| Crystal | Symmetry | Case | Method | Remark | Result |
|---|---|---|---|---|---|
| Rh6SrMg5 | Cmmm, No. 65 | - | ML-r2SCAN | - | plasma frequency 5.66 eV |
| crystalline IrCa/a-Al2O3 gate stack, with 4.5 interfacial O atoms per nm² | - | - | ML-r2SCAN | a learned potential made the glass | unrelaxed work of separation 2.71 J/m² |
| tetragonal AgTaF6(001) deposited on cubic SiGe(110) | - | - | ML-r2SCAN+rVV10 with HSE06 band edges | - | valence offset (film less substrate) -3.24 eV |
| MnZn4Te5 (1 0 0) surface | I-4, No. 82 | from the bulk band edges | ML-r2SCAN+rVV10 | - | ionization energy 5.57 eV |
| Au5Co (1 1 0) surface | P4/mmm, No. 123 | - | ML-RPBE | - | adsorption energy of CH3 by RPBE 1.10 eV |
| HfSrLi2Cl8 (0 1 1) surface | P-1, No. 2 | - | an ML model of the study of adsorption in HSE06+D4 (starting from r2SCAN+rVV10's structures) | - | adsorption energy of CO by HSE06+D4 -0.42 eV |
| Na2MnGe2S6 | Cc | at 300 K | ML-r2SCAN | - | isotopically pure lattice thermal conductivity 0.83 W/(m K) |
| Sr3Ca2Bi3 | Cmcm | (010) surface | an ML model of the study of adsorption in HSE06 (starting from r2SCAN's structures) | - | adsorption energy of N by HSE06 0.30 eV |
| Fe2Pd3Au | P4/mmm | (101) surface | ML-r2SCAN | - | work function 4.53 eV |
| GaGd2 (0 0 1) surface | I4/mmm, No. 139 | - | ML-RPBE | - | adsorption energy of Cl by RPBE -2.63 eV |
| amorphous C34B30N18La18 at 2.620 g/cm³ | - | - | ML-r2SCAN+rVV10 | a learned potential made the glass | formation energy -0.55 eV/atom |
| CdCu2SiTe2S2 | Fmm2, No. 42 | point defect In_Cd | ML-DD-RSH-CAM | further charges may be stable | transition level above valence band (+1/0) 0.92 eV |
| LuCoSi | Pnma | - | ML-r2SCAN | - | plasma frequency 2.23 eV |
| Na3ScSi2O7 | Pnma | - | ML-r2SCAN | - | formation energy -2.91 eV per atom |
| FeCoScO4 | P4122, No. 91 | - | ML-r2SCAN+U | - | estimated band gap 1.85 eV |
| K3Sb7O9S3 | Cm, No. 8 | - | ML-r2SCANh | - | estimated band gap 2.79 eV |
| SnCd5Sr10Te8O8 | Pmm2, No. 25 | - | ML-r2SCAN | - | formation energy -2.01 eV per atom |
| W4PoTe11O48 | P-1, No. 2 | - | ML-r2SCAN | - | formation energy -1.28 eV per atom |
| GaZn4Li | P21/m, No. 11 | point defect V_Li[0], under lithium-rich conditions | ML-r2SCAN | - | formation energy 0.80 eV |
| Cd3As2O8 | P21/c, No. 14 | temp. 300 K | ML-r2SCAN+U | - | isotopically pure lattice thermal conductivity 0.93 W/(m K) |
| PtCe4O9 | R-3, No. 148 | - | ML-r2SCAN | - | shear modulus 67 GPa |
| CuNiBa2P2 | P-6m2, No. 187 | Cu and Ni on each other's sites, charge: 0 | ML-r2SCAN | - | energy to exchange two nearby atoms -0.08 eV |
| Ta8ZnAl | P4/mmm | (212) surface | ML-r2SCAN | - | surface energy 2.50 J/m² |
| MnRbBr3 | Pm-3m, No. 221 | point defect Br_i, Δμ at the growth limit of lowest defect ΔHf | ML-r2SCAN+rVV10 with HSE06 band edges | further charges may be stable | formation energy with Fermi level in mid gap 1.69 eV |
| TaSc3O7 | Cmcm, No. 63 | migration of the Sc vacancy, ion charge: 3, path: the easiest | ML-r2SCAN on a learned potential's paths | - | migration barrier 2.04 eV |
| K2MoAs2O9 | P21/c | - | ML-r2SCAN | - | hole mass 16.8 m_e |
| RuLa4Ge3 | Pmm2, No. 25 | - | ML-r2SCAN | - | shear modulus 24.5 GPa |
| Ti2Zr6Sc | Cmm2, No. 35 | Sc and Zr on each other's sites, charge: 0 | ML-r2SCAN | - | energy to exchange two nearby atoms -0.12 eV |
| HfTmGe | P4/nmm, No. 129 | - | ML-r2SCAN | - | shear modulus 56 GPa |
| interface of AlP0.25As0.75 with Al0.6875In0.3125As on Zn0.375Cd0.625Se(001) | - | - | ML-HSE06 + spin-orbit coupling | this method failed a lab check | electron barrier from the first layer into the second 0.31 eV |
| cubic CuCl(110) deposited on hexagonal CrSi2(10-10) | - | - | ML-r2SCAN+rVV10 with HSE06 band edges | - | valence offset (film less substrate) -0.71 eV |
| Ir3Sn9Co10Ti6Ca3 | Amm2, No. 38 | - | ML-r2SCAN | - | plasma frequency 1.50 eV |